Machine-learning estimates, not calculations

formula & functional & remark & work of separation [J/m2] \\
\hline
CoSn$_2$ (110) [I4/mcm]/TiO$_2$ (101) [P4$_2$/mnm] interface & ML-r2SCAN+rVV10 & this method failed a lab check: work of separation & 0.9 \\
NiAs (10$\bar{1}$1) [P6$_3$/mmc]/CuGaS$_2$ (101) [I$\bar{4}$2d] interface & ML-r2SCAN+rVV10 & this method failed a lab check: work of separation & 1.3 \\
Ru (10$\bar{1}$1) [P6$_3$/mmc]/Au (100) [Fm$\bar{3}$m] interface & ML-r2SCAN+rVV10 & - & 3.5 \\
CoSi$_2$ (110) [Fm$\bar{3}$m]/Cu$_2$ZnGeSe$_4$ (001) [I$\bar{4}$2m] interface & ML-r2SCAN+rVV10 & this method failed a lab check: work of separation & 1 \\
KZnF$_3$ (100) [Pm$\bar{3}$m]/BaO (100) [Fm$\bar{3}$m] interface & ML-r2SCAN+rVV10 & - & 1.9 \\
BaAg$_5$ (10$\bar{1}$0) [P6/mmm]/LaSe (100) [Fm$\bar{3}$m] interface & ML-r2SCAN+rVV10 & - & 1.1 \\
Pm-3m Sc3InN(110) on P4/mbm Ta3B2(100) & ML-r2SCAN+rVV10 & - & 3.4 \\
Na$_2$Se (111) [Fm$\bar{3}$m]/NaBiO$_3$ (0001) [R$\bar{3}$] interface & ML-r2SCAN+rVV10 & - & 0.7 \\
BaTiO$_3$ (110) [P4mm]/PbTiO$_3$ (100) [P4mm] interface & ML-r2SCAN+rVV10 & - & 1.6 \\
CoAl (110) [Pm$\bar{3}$m]/Lu$_2$Ti$_2$O$_7$ (110) [Fd$\bar{3}$m] interface & ML-r2SCAN+rVV10 & this method failed a lab check: work of separation & 1.1 \\
Na (100) [Im$\bar{3}$m]/Pd$_3$Sn (100) [Pm$\bar{3}$m] interface & ML-r2SCAN+rVV10 & - & 1.7 \\
Pd (100) [Fm$\bar{3}$m]/ScPt$_3$ (100) [Pm$\bar{3}$m] interface & ML-r2SCAN+rVV10 & - & 4.9 \\